Values estimated by a neural network for materials that may not exist (not simulated directly).

When CuInSTe in I212121, no. 24 is calculated with ML-r²SCAN, the hole mass is 0.64 m_e.

We ran ML-r2SCAN with HSE06's shift on amorphous Ni53Ca47 oxide (remark: a learned potential made the glass; this method failed a lab check) and found that its estimated Tauc gap is 3.90 eV.

We ran ML-r2SCAN+rVV10 with HSE06 band edges on R-3m TlBiTe2(10-14) on F-43m GaAs(110) and found that its valence offset (film less substrate) is -0.04 eV.

When HfN10Sc7W2 in R-3m, no. 166 is calculated with ML-r²SCAN, the estimated band gap is 0.00 eV.

When a-SiO2/a-HfO2 (oxide layer: 75% Te + 25% Ho) is calculated with ML-r²SCAN (remark: a learned potential made the glass; this method failed a lab check; the HfO2 is largely crystalline), the threshold shift is -0.687 V.

When Sc6GaSbTeSe in P3m1 is calculated with ML-HSE, the estimated band gap is 0.00 eV.

When BeGaNaS3 in Pnma, no. 62 is calculated with ML-r²SCAN, the energy of formation is -1.11 eV/atom.

We ran ML-r2SCAN+rVV10 with HSE06 band edges on Fdd2 Au2O3(010) grown on F-43m AlP(110) and found that its valence offset (film less substrate) is -0.52 eV.